Calculated results with some random noise added

4H-SiC, Br diffusing interstitially, -1 charge state by approximate r²SCAN => migration barrier (within the (0 0 1) plane) 1.06 eV
ferroelectric orthorhombic HfO2, complex of a N atom occupying an O lattice site and a Sc atom occupying a Hf lattice site by approximate HSE06 => binding energy (positive if they attract) (N_O(-1) + Sc_Hf(-1) → N_O–Sc_Hf(-2)) -0.63 eV
alpha-Al2O3, complex of a Cl atom occupying an O lattice site and an O-site vacancy by approximate HSE06 => binding energy (positive if they attract) (Cl_O(+1) + v_O(0) → Cl_O–v_O(+1)) -0.12 eV
wurtzite GaN, complex of a B atom occupying a Ga lattice site and a C atom occupying a N lattice site by approximate HSE06 (remark: B_Ga–C_N(+4) has rearranged away from the named sites; B_Ga–C_N(+3) has rearranged away from the named sites) => transition level above valence band (+4/+3) -0.46 eV
diamond cubic Si in Fd-3m, Ga on Si's site next to Pt on Si's site by approximate HSE06 => binding energy (positive if they attract) (Ga_Si(-1) + Pt_Si(+2) → Ga_Si–Pt_Si(+1)) 1.16 eV
diamond-cubic C, Ca diffusing interstitially, +2 charge state, unpaired electrons: 2 by approximate HSE06 (remark: In r2SCAN a form with the displaced host atom further from the guest, or the host further rearranged, lies up to 0.6 eV below the lowest compact form; If the spin changes on the way, to 0 unpaired electrons, the barrier in r2SCAN could be as low as 2.29 eV, or lower if opposite spins part; If the spin changes on the way, to 0 unpaired electrons, the barrier in HSE06 could be as low as 2.50 eV, or lower if opposite spins part) => migration barrier (in all three dimensions) 2.24 eV